AlN2Sc4Sn (P-6m2)
functional: ML-r²SCAN
solar absorptivity of the opaque material: 45.7 %

Li2SeBr4Cl2 (I4/mmm)
functional: ML-r2SCAN+rVV10
effective hole mass parallel to the ab plane: 1.15 m_0